Estimates, from a fitted model

# ML-estimated band-gap energy [eV]; ML-estimated Debye temperature θ_D [K]; ML-estimated linear thermal expansion coefficient [10⁻⁶/K]; ML-estimated volume per atom [Å³]
AgAlMg₂Pd₃S₇, 1.74 270 8 19.5
ZnTe₂ (zinc telluride), 1.11 210 16 28
BaGd₂GeO₆, 5.07 380 10 14.6
KNaTi₀.₉Zr₀.₁O₃, 4.02 420 18 14.6
Ag₂MgS₄Si, 3.27 260 6.8 21
Cs₃Sb₀.₇₅Bi₀.₂₅Se₃, 2.03 120 29 41
K0.6Rb0.4Gd2CuS4, 1.99 260 15 24
Ge0.82Ti0.18O2 (P42/mnm), 3.70 750 6.3 9.6
Na1.92K0.08O, 3.40 480 28 14.6
Cd₀.₂Zn₀.₅S₀.₅O₀.₈, 3.26 320 9 15.4
Ba₂.₈₅Eu₀.₁₅Bi₄Se₉ (barium europium bismuth selenide), 0.71 180 16 31
AsGeNaS₄, 2.46 220 22 24
Sb₂S₀.₁Te₂.₉, 0.32 160 17 32
Cu0.635In0.62Ge0.375S1.9Nb0.1, 1.82 270 10 21
PdSe₁.₈₀₃₂O₀.₁₅₆₈, 0.68 200 4.7 21
Hg₃NSb, 0.64 110 19 22
MgMnO₆Te, 2.21 550 7.0 10.7
Na₀.₁₆K₀.₈₄In₅S₈ (sodium potassium indium sulfide), 2.23 230 15 23
SmCd₂Sb₂ (samarium cadmium antimonide), 0.32 200 14 29
Cs₂TeBr₄I₁.₈Cl₀.₂, 1.82 120 41 39
KTlZnSb₂ (potassium thallium zinc antimonide), 0.26 150 24 31
PbCu₂Ge₀.₃Sn₀.₇Se₄, 1.02 190 10 25
TlPS2, 2.41 160 20 25
Sn₀.₉₇Al₀.₀₃S (tin aluminum sulfide), 1.14 220 15 25
RbLa2Cl7, 6.78 220 26 28
ScAg0.99Cu0.01Se2 (R-3m), 1.32 220 15 22
Zn2SeTe (R3m), 2.19 250 8 25
K₆Ta₃.₀₈Nb₀.₉₂S₂₂ (potassium tantalum niobium sulfide), 1.94 200 28 25
LiP₀.₂₅As₀.₇₅O₂, 4.67 360 22 12.6
Rb6MnGa8Ge2Te18, 1.21 150 21 34
Ag₄Bi₄S₉ (silver bismuth sulfide), 0.80 180 17 23
RbTbTe2 (R-3m), 2.25 180 18 37